ML estimates for real and hypothetical materials (not first-principles results)

When Cr3 Mg1 O12 P3 [#1] is calculated with ML-r2SCAN+U, the hole mass is 17 m_e.